Predictions of a model fitted to DFT.

orthorhombic Ti₃OsB₄ (Amm2), Os–Ti antisite pair, charge: 0 / ML-DFT-r2SCAN / site-exchange energy for two neighboring atoms: 1.95 eV
SrS(100) contacted by Cd(0001) / ML-r2SCAN+rVV10 with HSE06 band edges (remark: this method failed a lab check) / n-type barrier height: 1.12 eV
hexagonal MoS₂(0001) with a Si₃Ge(110) [diamond structure (100)] overlayer / ML-r2SCAN+rVV10 (remark: this method failed a lab check) / interface separation energy: 0.53 J m-2
Ho2RhIn8 (P4/mmm), (113) surface / ML-DFT-r2SCAN / work function: 4.12 eV